A fitted model's guesses:

| formula | symmetry | case | method | migration barrier E_m [eV] |
|---|---|---|---|---|
| LiGaO2 | R-3m | Li migration by the vacancy mechanism, charge: 1, path: the easiest | ML-r²SCAN on a learned potential's paths | 0.54 |
| Ti₇TaC₈ (titanium tantalum carbide) | Fm3̄m, no. 225 | C vacancy (V(C)) diffusion, path: the easiest | ML-r²SCAN on a learned potential's paths | 4.39 |
| Cd₄TeSe₃ | Cm, no. 8 | Te vacancy (V(Te)) diffusion, ion charge: 2, path: the easiest | ML-HSE06 on a learned potential's paths | 1.21 |
| Mn₆Ge₅ (manganese germanide) | C2/c, no. 15 | Mn vacancy (V(Mn)) diffusion, path: the easiest | ML-r²SCAN on a learned potential's paths | 1.27 |
| PbMn2O(PO4)2 | C2 | Pb migration by the vacancy mechanism, charge: 2, path: the easiest | ML-r²SCAN+U on a learned potential's paths | 2.15 |
| Cd₂OSe | I4̄2d, no. 122 | O vacancy (V(O)) diffusion, ion charge: -2, path: the easiest | ML-HSE06 on a learned potential's paths | 1.36 |
| Zn₄SeS₃ | P4̄3m, no. 215 | S hopping between interstitial positions, path: the easiest | ML-r²SCAN on a learned potential's paths | 0.52 |
| LiAlSi2As4 | Pna21 | Si migration by the vacancy mechanism, path: the easiest | ML-HSE06 on a learned potential's paths | 1.15 |